Neural-network predictions.

Compound & Space group & Case & Theory & Remark & Result \\
\hline
TmLuFe & Pnma & - & ML-r2SCAN & - & formation energy from the elements 0.1 eV atom⁻¹ \\
junction between InP and In$_{0.25}$Al$_{0.75}$As, coherently strained to (001)-oriented GaAs & - & - & ML-HSE06 + spin-orbit coupling & this method failed a lab check & band offset CBM(In$_{0.25}$Al$_{0.75}$As) − CBM(InP) 0.4 eV \\
monoclinic Ca$_{3}$P$_{2}$F$_{4}$ & P2/c & - & ML-HSE06 & - & predicted energy gap 1.2 eV \\
tetragonal Sr$_{2}$HgW$_{3}$O$_{12}$ & I4/mcm & neutral missing W atom (v$_\text{W}$), tungsten-rich environment & ML-r²SCAN+U & - & E$_{form}$ 13.0 eV \\
monoclinic CsK$_{2}$Br$_{3}$ & Pc & - & ML-r²SCAN+rVV10 & without LO-TO splitting & highest phonon wavenumber at q = 0 (without LO–TO splitting) 143 cm⁻¹ \\
PdBi$_{2}$/single-layer arsenene contact & - & - & ML-r²SCAN+rVV10 & - & energy per unit area to separate the interface into unrelaxed slabs 0.3 J m⁻² \\
tetragonal HfGe$_{3}$O$_{8}$ & I$\bar{4}$2m & for T = 300 K & ML-r2SCAN & - & κ$_{L}$ (isotopically pure) 9 W m⁻¹ K⁻¹ \\
Ce(001)/Ti-terminated Ti$_{2}$SnC(0001) stack & - & - & ML-r²SCAN+rVV10 & this method failed a lab check & separation work 3.1 J m⁻² \\
orthorhombic Ti$_{8}$SeN$_{7}$ & Fddd & - & ML-PBEsol & - & compression modulus 256 GPa \\
amorphous Zr0.6Ga0.4O1.8 on GaN & - & - & ML-r²SCAN with hybrid band edges & a learned potential made the glass; this method failed a lab check & electron injection barrier 1.4 eV \\
Pr4I3BrO4 & P-1 & - & ML-r2SCAN & - & shear modulus of elasticity 16 GPa \\
amorphous Zr41Al37Y12Hf10 oxynitride with 12% N & - & - & ML-r²SCAN+rVV10 & a learned potential made the glass & formation energy relative to the pure elements -3.3 eV atom⁻¹ \\
NaInAl2Se4 & I422 & - & ML-r²SCAN+rVV10 & without LO-TO splitting & highest phonon wavenumber at q = 0 (without LO–TO splitting) 407 cm⁻¹ \\
hexagonal Y$_{2}$PbC & P6$_{3}$/mmc & - & ML-r2SCAN & - & compression modulus 77 GPa \\
P2O5 & Pna21 & - & ML-r²SCAN and r²SCAN+rVV10 & - & total (electronic + ionic) dielectric constant 5.4 \\
tetragonal MoSiTe & P4/nmm & - & ML-r²SCAN+D4 & - & formation energy from the elements -0.2 eV atom⁻¹ \\